Compound; Symmetry; Theory; Remark; Result
amorphous Si₀.₅₂Ti₀.₃₂Al₀.₁₆O₁.₉₂; -; an ML model of a learned potential; -; density 2.69 g/cm³
SnF₄ homobilayer; -; ML-r2SCAN+rVV10; this method failed a lab check; work of separation 0.472 J/m²
Ca₄HoO₁₄PSr₆; #2; ML-r²SCAN; -; bulk modulus 105 GPa
AlInAs₂(100) (P4̄m2) [zincblende (110)] covered by Pd₃B(010) (Pnma); -; ML-r2SCAN+rVV10 with HSE06 band edges; this method failed a lab check; electron barrier 0.77 eV
S₄SnSr₂; #62; ML-r²SCAN; -; hole mass 1.97 m_e
BaHI(001) (P4/nmm)/Cu₂CdSnTe₄(001) (I4̄2m) stack; -; ML-r2SCAN+rVV10 with HSE06 band edges; -; valence offset (film less substrate) -1.35 eV
NiS₈V₄; #194; ML-r²SCAN; without LO-TO splitting; highest zone-center phonon frequency 437 cm⁻¹
amorphous Sn₀.₁₁Sb₀.₆₂Se₀.₂₇; -; ML-r2SCAN+rVV10; a learned potential made the glass; formation energy -0.04 eV/atom